Learned estimates of DFT results for materials that may not exist (not simulated directly):

Calculations on WTa<sub>2</sub>KSi<sub>6</sub>S<sub>12</sub> [I4/mmm, tetragonal] with ML-r²SCAN yield a K<sub>0</sub> of 28 GPa. With ML-r²SCAN, we obtain for the V impurity in Pd at T = 400 K a grain boundary segregation free energy of -0.1 eV.